Estimates from a network trained on simulations for known or invented materials (not simulated directly).

tetragonal Cu2BeSiSe4 (I-42m), neutral missing Si atom (V_{Si}), in the silicon-rich limit | ML-DFT (r2SCAN) | E_f: 2.39 eV
tetragonal ZnGa2Te4(001)/tetragonal Ta2Si(101) junction, coincidence cell 2 | ML-r²SCAN+rVV10 (remark: this method failed a lab check) | work of interfacial separation: 2.13 J m⁻²
amorphous SiO2/HfO2 with an oxide layer of 50% Li and 50% V | ML-DFT (r2SCAN) (remark: a learned potential made the glass; this method failed a lab check; the HfO2 is largely crystalline) | threshold voltage shift ΔVth: -0.723 V
tetragonal ordered Sn0.25Ge0.25Si0.5 (I-42d), (100) face | ML-DFT (r2SCAN) | surface formation energy: 1.10 J m⁻²
rhombohedral HfAl2GeO7 (R-3c) | ML-r²SCAN, quasi-harmonic to first order | mean linear thermal expansion coefficient at 300 K from r2SCAN: 4.5 ppm/°C
cubic LaHO (F-43m) | ML-DFT (r2SCAN) | hole effective mass mh*: 2.11 m0
CdSe(000-1)/YPd3 interface | ML-DFT (r2SCAN) | interfacial energy σ: 0.08 J m⁻²
Sr3B2Te6 (C2/c) | ML-DFT (r2SCAN) | total (electronic + ionic) dielectric constant: 11.3